Estimates for ideal, clean interfaces

Within estimated r2SCAN+rVV10, Ti(0001)/GaSb(111)A (remark: this method failed a lab check: work of separation) is found to have a W_sep of 2.6 J/m².
Within estimated r2SCAN+rVV10, TaSb2(20-1)/ScAl3(100) is found to have a W_sep of 1.7 J/m².
Within estimated r2SCAN+rVV10, β-Co(100)/Ba2PbO4(001) (remark: this method failed a lab check: work of separation) is found to have a W_sep of 1.8 J/m².
Within estimated r2SCAN+rVV10, TaN(10-10) (P-6m2)/cubic La(100) is found to have a W_sep of 2.7 J/m².
Ti(10-11)/FePt(001) was studied in estimated r2SCAN+rVV10, where its W_sep equals 6.3 J/m².
Within estimated r2SCAN+rVV10, Cd(0001)/brookite-structured TiO2(001) (remark: this method failed a lab check: a work of adhesion's change between two substrates) is found to have a W_sep of 0.5 J/m².
CuPd(110)/MoC(10−11) was studied in estimated r2SCAN+rVV10 (remark: this method has passed no lab check, and failed one on pairs that react), where its W_sep equals 3.5 J/m².
P63/mmc C(0001) on Cmcm TlI(010) was studied in estimated r2SCAN+rVV10 (remark: this method failed a lab check: work of separation), where its W_sep equals 0.3 J/m².
Within estimated r2SCAN+rVV10, W2C(111)/hexagonal YSi2(10-11) is found to have a W_sep of 3.2 J/m².
Within estimated r2SCAN+rVV10, Pm-3m ZrIr3(111) on R-3m Cs2O(0001) (remark: this method failed a lab check: work of separation) is found to have a W_sep of 0.7 J/m².
TaB(001)/La10Si8O3(10-10) was studied in estimated r2SCAN+rVV10, where its W_sep equals 3 J/m².
IrO2(100)/SnSe(100) (Pnma) was studied in estimated r2SCAN+rVV10 (remark: this method failed a lab check: work of separation), where its W_sep equals 1.6 J/m².
Cmcm ZrSi2(001) on P42/nmc ZrO2(001) was studied in estimated r2SCAN+rVV10 (remark: this method failed a lab check: work of separation), where its W_sep equals 1.5 J/m².
Within estimated r2SCAN+rVV10, PrN(100)/RbAgO(110) is found to have a W_sep of 0.6 J/m².
YSF(0001)/CsO(011) was studied in estimated r2SCAN+rVV10, where its W_sep equals 0.5 J/m².
Within estimated r2SCAN+rVV10, NbSb2(10-1)/Sc2C(0001) is found to have a W_sep of 2.4 J/m².
Within estimated r2SCAN+rVV10, CoGe2(110)/Co2MnGe(110) is found to have a W_sep of 3.2 J/m².
Within estimated r2SCAN+rVV10, Au(100)/Ba3As2O8(0001) (remark: this method failed a lab check: work of separation) is found to have a W_sep of 0.5 J/m².
Rh(111)/Bi(0001) was studied in estimated r2SCAN+rVV10, where its W_sep equals 1.6 J/m².
Within estimated r2SCAN+rVV10, Na(110) on Si3N4(10−10) (α-silicon nitride structure) (remark: this method failed its lab check) is found to have a W_sep of 1.5 J/m².
Within estimated r2SCAN+rVV10, LaS(100)/Nb2C(201) is found to have a W_sep of 1.9 J/m².
Within estimated r2SCAN+rVV10, Ta(110)/TaN(10-10) (P-6m2) is found to have a W_sep of 4.1 J/m².
Within estimated r2SCAN+rVV10, YbIn(111)/TiIr3(100) is found to have a W_sep of 3.5 J/m².
monoclinic MoO2(010)/ThNi2(0001) was studied in estimated r2SCAN+rVV10, where its W_sep equals 2.8 J/m².